ML-r2SCAN gives Fe2NiPt (space group P-1) an ωp of 5.55 eV.
ML-r2SCAN predicts that ordered W0.5Mo0.5Cr7 (space group P63mc) has an ωp of 1.92 eV.
ML-r2SCAN predicts that Pr2ScAlZn3Ga3 (space group Pmmm) has an ωp of 3.81 eV.
ML-r2SCAN predicts that Sr2YCu2Bi3Pd4 (space group P-4m2) has an ωp of 3.48 eV.
ML-r2SCAN gives LaPtSi3 (space group I4mm) an ωp of 4.47 eV.
ML-r²SCAN+rVV10 predicts that La6AsP5 (space group C2/m) has an ωp of 0.46 eV.
ML-r2SCAN predicts that Mg3Rh2Ag (space group P4/mmm) has an ωp of 5.28 eV.
ML-r²SCAN+rVV10 predicts that Sr4Zn2Sb (space group I-42d) has an ωp of 1.73 eV.
ML-r²SCAN+rVV10 predicts that AmP (space group R32) has an ωp of 2.25 eV.
ML-r2SCAN predicts that NbGaMg4 (space group I41/amd) has an ωp of 3.51 eV.
ML-r2SCAN predicts that Al6RhP2 (space group P-62m) has an ωp of 4.60 eV.
ML-r2SCAN gives Ba4TlZn3 (space group Pmm2) an ωp of 2.38 eV.